Learned estimates of DFT results (not first-principles results).

According to ML-HSE06 hybrid DFT, yttrium tin fluoride (YSn2F11) (space group No. 72) has an electronic permittivity of 2.1.